Estimates, from a fitted model

Columns: ML-estimated Debye temperature [K]; ML-estimated formation enthalpy [eV/atom]; ML-estimated bulk modulus [GPa]
NdMg₄As₁₂: 282 -0.48 53
VBO₄: 460 -2.4 34
Li2TlCl3: 202 -1.7 23
Tm5Sn4Cl2: 226 -1.2 63
LaGdSSeO: 264 -3.0 80
Im-3m Ta₀.₅₉Hf₀.₄₁: 171 -0.05 140
Cr₀.₉₇Fe₀.₀₃: 611 0.07 160
H₁₃C₆Se: 260 -0.07 10
Ba₀.₆₈Ir₄Sb₀.₁₇As₁₂: 308 -0.53 140
EuIBr₃: 118 -1.5 14
GdCr2Si2In: 343 -0.42 90
Fddd GdRu₂Sn₂: 248 -0.45 110
Fm-3m YbInPd₂: 199 -0.8 110
CePdC2: 328 -0.37 120
Fm-3c NdZr₁₃: 247 -0.06 80
Al₂Zr₃Si: 441 -0.76 120
FeGaO₄Sr: 392 -2.4 90
Cs3AgBi6Br22: 112 -1.0 15
LaGa₂Cl₃: 217 -1.7 35
Si₀.₉₅Ge₀.₀₅C: 1074 -0.34 220
Fd-3m Mn₂Os₂I₇: 121 -0.36 22
LuMnGa₅: 321 -0.36 90
Mn₀.₈Fe₀.₂CoSi: 512 -0.43 170
Pnma TiBIr: 441 -0.9 270